| Formula | Theory | Remark | Ideal work of separation (W$_{sep}$) [J/m^2] |
|---|---|---|---|
| quartz-type AlAsO$_4$ (01$\bar{1}$2) covered by orthorhombic AlInN$_2$ (100) [wurtzite (11-20)] | ML-r²SCAN+rVV10 | this method failed a lab check | 2.16 |
| R3m InSe(0001) on I41/a CaMoO4(001) | ML-r²SCAN+rVV10 | this method failed a lab check | 0.27 |